# Approximate values from a learned model (not simulated directly)

According to ML-PBEsol + spin-orbit coupling, MgNi5P (magnesium nickel phosphide) [P63/mmc, no. 194] has a resistivity at 300 K of 20.9 μΩ cm. At the ML-r2SCAN+rVV10 level, the 1L-PtSe2/VTe2 interface shows a unrelaxed work of separation of 0.29 J/m².